Estimates, from a fitted model

Table. ML-estimated band gap [eV].
SnHg2S4 is 1.91
MgSe0.94Te0.06 is 4.12
Ba1.9Eu0.1SiO4 is 3.21
Cu2.1Zn1.04Ge0.48Si0.456Sn0.024Se4 is 1.59
KP4BrO6 is 4.98
GeAs2Se6 is 1.66
SrV4In2O14 is 2.54
La0.3B0.7N is 3.62
SnSe1.8Te0.2 is 1.02
tetragonal Ba0.03Sr0.27Ca0.3MoPb0.4O4 (No. 88) is 3.62
Sn0.8Pb0.2Cl2 is 3.68
Ba0.6Ca0.4Ta2V2O11 is 2.44
Eu0.8Ba0.2Be2As2 is 0.94
Li0.5Zn1.12Ge0.88Ga0.5N3 is 2.91
orthorhombic RbTiS0.02N0.98O5 (No. 33) is 3.23
YAgSn0.1Hf0.9S4 is 1.85